Estimates, from a fitted model

Columns: ML-estimated lowest direct gap [eV]; ML-estimated Debye temperature Θ_D [K]; ML-estimated energy of formation [eV/atom]; ML-estimated volume per atom [Å³]; ML-estimated coefficient of thermal conductivity [W/mK]
BeSr₂N₂ = 2.1 354 -0.91 17.56 3.11
Pr₃Ba₁₀Rb₃Se₈S₈ = 3.1 212 -2.23 32.5 1.20
NiTe4Ga2 = 0.65 186 -0.40 27.2 2.43
KHg4As4I3O20 = 3.7 225 -1.05 15.57 1.00
chromium(II) oxide = 2.3 513 -1.94 10.27 15.2
CuCS₂ = 2.7 271 0.01 17.92 2.30
Bi₃AgSe₅ = 0.50 158 -0.29 27.2 0.63
InHg₂AgS₄ = 1.1 170 -0.37 24.7 0.82